These calculated values have been blurred a little, so none is exact

Compound, Symmetry, Case, Theory, Remark, Result
monoclinic HfO2, P21/c, Ta on Hf's site next to interstitial N, approximate hybrid DFT (HSE06), Ta_Hf–N_i can rearrange into a lower defect; N_i can rearrange into a lower defect, binding energy (positive if they attract) (Ta_Hf(+1) + N_i(+1) → Ta_Hf–N_i(+2)) -0.05 eV
4H-SiC, P63mc, Ge on Si's site next to O on C's site, approximate hybrid DFT (HSE06), -, binding energy (positive if they attract) (Fermi level at the conduction band's bottom) 0.59 eV
diamond cubic Si, -, boron–chromium complex (B(Si)–Cr(i)), approximate hybrid DFT (HSE06), -, binding energy (positive if they attract) (B_Si(-1) + Cr_i(+1) + h⁺ → B_Si–Cr_i(+1)) 0.64 eV
alpha-Al2O3, "R-3c, #167", lanthanum–oxygen complex (La(Al)–O(i)), approximate hybrid DFT (HSE06), -, binding energy (positive if they attract) (Fermi level at mid-gap) 0.68 eV
HfZrO4, "Pc, #7", "aluminum–magnesium complex (Al(Hf)–Mg(Hf)), alloy with ordered site occupancy", approximate hybrid DFT (HSE06), the host may rearrange around Al_Hf–Mg_Hf(+1); a lower state of Al_Hf–Mg_Hf(+1) may be missing; the host may rearrange around Al_Hf(+1); the host may rearrange around Mg_Hf(+1); a lower state of Mg_Hf(+1) may be missing, binding energy (positive if they attract) (Fermi level at the host's own trapped hole's level) 1.1 eV